Surrogate-model predictions

crystal; space group; case; theory; remark; (−3/−5) defect level above the top of the valence band [eV]
HfO2; Pca21; As on Hf's site next to a vacancy of Hf; surrogate HSE06; shallow levels aren't counted; 4.12